- MgMo2Pt (space group Cmcm): ML-r2SCAN R at λ = 633 nm 59.0 %
- Sn2Rh2Sr (space group I4/mmm): ML-r2SCAN R at λ = 633 nm 49.6 %
- Sc8GeAs3Ir4 (space group R-3m): ML-r2SCAN R at λ = 633 nm 45.4 %
- Zn9ZrHf2 (space group R-3m): ML-r2SCAN R at λ = 633 nm 52.1 %
- AgIr2 (space group I4/mmm): ML-r2SCAN R at λ = 633 nm 71.3 %
- CuInAl (space group P3): ML-r2SCAN R at λ = 633 nm 74.6 %
- LaCu2Pd4Ag (space group R-3m): ML-r2SCAN R at λ = 633 nm 56.4 %
- PdNiLa (space group P-6m2): ML-r2SCAN R at λ = 633 nm 55.1 %
- Y2Cu7Ge3 (space group R-3m): ML-r2SCAN R at λ = 633 nm 57.3 %
- Al2AgCa5 (space group I4/mcm): ML-r2SCAN R at λ = 633 nm 68.0 %
- ZrY2GeC (space group P4/mmm): ML-r2SCAN R at λ = 633 nm 43.6 %
- Sn7InAg24 (space group Imm2): ML-r2SCAN R at λ = 633 nm 73.4 %
- Si6Ni2Sn3 (space group P-3): ML-r2SCAN R at λ = 633 nm 60.0 %
- In4Ni2Y3 (space group C2/m): ML-r2SCAN R at λ = 633 nm 53.3 %
- NbTa2N3 (space group P-62m): ML-r2SCAN R at λ = 633 nm 45.7 %
- Sn3In3Y4Ge2Te6C3 (space group P4/mmm): ML-r2SCAN R at λ = 633 nm 47.5 %